Predictions of a model fitted to DFT for real and hypothetical materials (not first-principles results).

Within ML-DFT (r2SCAN), Zr$_3$Pd$_4$B$_3$ in Pca2$_1$ is found to have a ratio of absorption cross-section to particle volume for a small sphere suspended in water at wavelengths of 400 to 700 nm of 13 μm²/μm³.